Compound	Space group	Functional	Threshold energy for direct absorption of 10 per micrometer [eV]
monoclinic CdBeSeS	No. 9	ML-r2SCAN+rVV10 shifted to the HSE06 gap	4.07
triclinic RbSb2Se4	No. 2	ML-r2SCAN+rVV10 shifted to the HSE06 gap	2.22